None of the values below was calculated or measured; each is a machine-learned estimate of what the named method would yield. Some random noise has been added.

According to ML-predicted HSE06, the trap binding energy (last interstitial only, all species neutral, positive if trapped) for a monovacancy with two Ge substituted in its first shell in Si with one Ni atom in an interstitial position attached equals 3.8 eV.
The short answer is that the ML-predicted r2SCAN work of adhesion (energy per area to part the interface into relaxed surfaces, leaving the impurity where the energy is lower) for Cr(110) on Ta-ended tungsten carbide-type TaN(0001) with 1/4 ML of S where the two meet (remark: not checked against measurements) is 3.3 J/m².
Going by ML-predicted HSE06, the pair binding energy (neutral charge states, negative if unbound) for a complex of the Pt-on-Si substitution and the Fe_Si substitutional defect at nearest-neighbour separation in Si should be 0.7 eV.
Q: What is the ML-predicted r2SCAN segregation energy (negative when the best interface site is more stable than a site inside the semiconductor) for an extra Mn atom between lattice sites placed at the amorphous Sn0.6Zn0.4O1.6-on-Si(001) interface (remark: an idealized interface; a learned potential made the glass)? A: -0.6 eV.
The dopant segregation energy (best interface site relative to the semiconductor interior, negative if the interface is preferred) obtained with ML-predicted r2SCAN for Mg on a host lattice site at the boundary between Si(110) and a film of V3Pd (remark: an idealized interface) is -2.8 eV.
The short answer is that the ML-predicted HSE06 pair binding strength (energy by which the neutral pair lies below its separate neutral constituents) for an extra Li atom between lattice sites and one Hf atom in an interstitial position on neighbouring sites in SiGe, ordered as zinc blende (the real alloy is random) is about 0.8 eV.
With exchange and correlation described by ML-predicted HSE06, the binding energy (cost of moving the two defects far apart, all species neutral) for interstitial Cl with the Nb_In substitutional defect as its nearest neighbour in zinc-blende InP is 1.71 eV.
The predicted interface segregation energy (referenced to the dopant inside the semiconductor, negative if the best interface site attracts it) for Ta at an interstitial site sitting between the amorphous Al2Ti2O7 film and the Si(001) surface (remark: an idealized interface; a learned potential made the glass), using ML-predicted r2SCAN, is about -0.23 eV.
Entry for a substitutional vanadium atom in the first coordination shell of an interstitial Mn atom in silicon: ML-predicted HSE06 neutral binding energy (referenced to the two isolated neutral defects, positive if pairing is favoured) = 1.8 eV.
The ML-predicted r2SCAN functional places the work of separation (relaxed, with the impurity staying on whichever surface gives the lower energy) for the Cu(111)-on-MnP-type NiGe(111) interface carrying Cr at a coverage of 1/2 ML (remark: not checked against measurements) at 2.6 J/m².
For the nearest-neighbour pair of one B atom in place of a host In atom and substitutional Cu on the In site in bixbyite In2O3, ML-predicted HSE06 gives the pair stabilization energy (energy saved by combining two neutral defects into a neutral complex) as 0.09 eV.
For the defect in silicon made by adding an extra Li atom between lattice sites to the Bi2V complex, ML-predicted HSE06 gives the interstitial binding energy (relative to the existing neutral cluster and a distant neutral interstitial, positive if bound) as about 0.9 eV.
ML-predicted HSE06 neutral-pair binding energy (positive when the pair is more stable than its separate neutral parts) for a pair of adjacent defects in silicon comprising Y substituting for Si and Sc at a site normally held by Si: about 2.29 eV.
